formula & theory & remark & unrelaxed interfacial separation energy per unit area [J m-2] \\
\hline
ZrO2/CdIr interface & ML-r²SCAN & a learned potential made the glass & 0.8 \\
Al2O3/largely disordered Hf3Ca interface & ML-r²SCAN & a learned potential made the glass & 4.3 \\
HfO2/largely disordered Hf3Ca interface & ML-r²SCAN & a learned potential made the glass & 4.1 \\
ZrO2/crystalline IrW interface, with 7 interfacial O atoms per nm² & ML-r²SCAN & a learned potential made the glass & 2.6 \\